Estimates from a network trained on simulations for materials that may not exist.

- Na5MnB6SeO4 (Pc): ML-r2SCAN meta-GGA hole eff. mass 1.32 mₑ
- C12H12VO2P (P2_1): ML-r²SCAN+rVV10 hole eff. mass 12.9 mₑ
- Mg2TeSe (P4/mmm): ML-r2SCAN meta-GGA hole eff. mass 0.59 mₑ
- Cr4TiRu3O12 (Cm): ML-r2SCAN meta-GGA hole eff. mass 4.9 mₑ
- GaMg2CsCl8 (P2/m): ML-r²SCAN+rVV10 hole eff. mass 5.0 mₑ
- SrMnSnCl3F9 (P1): ML-r2SCAN meta-GGA hole eff. mass 11.5 mₑ
- Sr3Al3N5 (P-1): ML-r2SCAN meta-GGA hole eff. mass 2.25 mₑ
- La4PdO7 (C2/m): ML-r2SCAN meta-GGA hole eff. mass 2.41 mₑ